A machine-learned model estimated all of the following values to approximate the stated functional; they are not calculations or measurements. Some random noise has been added.

Here the defect binding energy (pair and separate parts all uncharged, positive means bound) for SiO2 (P3221) containing Sb occupying one Si site and interstitial B as nearest neighbours is given by ML-HSE06 as 4.9 eV.
Question: For substitutional Cl on the F site and the Mg_Ca substitutional defect on neighbouring sites in fluorite CaF2, what is the pair binding energy (neutral charge states, negative if unbound) in ML-HSE06? Answer: about 1.42 eV.
Turning to a defect pair in bixbyite Sc2O3 with In occupying one Sc site next to interstitial Hf, the ML-HSE06 neutral complex binding energy amounts to 1.5 eV.
At the ML-HSE06 level, the neutral-state binding energy for a single P atom replacing Ge immediately neighbouring an interstitial F atom in SiGe (F-43m) is about 1.6 eV.
For the segregation energy of one Li atom in an interstitial position at the interface of Sn on Si(111) (remark: an idealized interface), ML-r2SCAN yields -0.6 eV.
If ML-HSE06 is used for an interstitial Ru atom next to substitutional Sb on the C site in SiC (F-43m), the resulting pair binding strength (energy by which the neutral pair lies below its separate neutral constituents) is 0.3 eV.
We report the ML-HSE06 pair dissociation energy (energy needed to split the neutral pair into isolated neutral defects) for a substitutional Cd atom immediately neighbouring an interstitial Sc atom in diamond as about 5.37 eV.
ML-HSE06 predicts the defect-pair binding energy for the nearest-neighbour pair of Au on the Si sublattice and the Sc-on-Si substitution in Si (Fd-3m) (remark: all defects neutral) to be 1.7 eV.
The ML-r2SCAN+rVV10 functional places the relaxed separation work for Au(111) on KCl(001) (rock salt structure) with 3.4 atoms/nm² of B trapped beneath the film (remark: this method failed a lab check: a work of adhesion's change between two substrates) at 0.37 J/m².
The ML-HSE06 prediction for the pair binding energy (energy of the isolated neutral defects minus that of the neutral pair) of a pair of adjacent defects in SiGe, ordered as zinc blende (the real alloy is random) comprising an extra Sc atom between lattice sites and interstitial Hf is 1.4 eV.
With the ML-r2SCAN functional, the interfacial segregation energy (energy at the preferred interface site, taking the semiconductor interior as zero) for a substitutional In atom at the interface of Ge(001) with an overlayer of YSn3 (relaxed from COD 4343790) (remark: an idealized interface) works out to -1.3 eV.
The short answer is that the ML-r2SCAN interfacial work of separation (both surfaces relaxed, impurity retained by the one that binds it more strongly) for AlF3(10-10) (rhombohedral trifluoride structure) coated with Ga(010), with an amount of N equivalent to 1/2 ML at the boundary (remark: not checked against measurements) is 0.2 J/m2.
For a system consisting of a film of Ag(111) on Ti-ended 211 MAX-type Ti2SC(0001) with 3.2e14 atoms/cm² of C at the interface (remark: not checked against measurements), the ML-r2SCAN interfacial work of separation (both surfaces relaxed, impurity retained by the one that binds it more strongly) is 2.1 J/m2.
In ML-r2SCAN, the work of separation (relaxed, with the impurity staying on whichever surface gives the lower energy) associated with Al(001) deposited over H at a coverage of 0.82 ML on B-ended AlB2(0001) (aluminium diboride structure) (remark: not checked against measurements) is about 1.0 J/m2.
Q: What is the ML-r2SCAN relaxed work of separation (cost per unit area of detaching the film, with the impurity on the more favourable face) for the Sb(0001)/ruthenium diboride-type RuB2(110) interface with C at 12.9 atoms per nm² (remark: not checked against measurements)? A: 0.5 J/m².
As for a complex of Ag on a host lattice site and the Ti-on-Ge substitution at nearest-neighbour separation in germanium (remark: all defects neutral), the pairwise binding energy with ML-HSE06 comes out at 0.8 eV.
The neutral-pair binding energy (positive when the pair is more stable than its separate neutral parts) obtained with ML-HSE06 for interstitial Li with interstitial Na as its nearest neighbour in germanium is 0.5 eV.
Within the ML-HSE06 approximation, the binding energy of the added interstitial for the vacancy-dopant cluster Se4V in silicon after capturing the Cr interstitial (remark: all defects neutral) takes the value 0.1 eV.
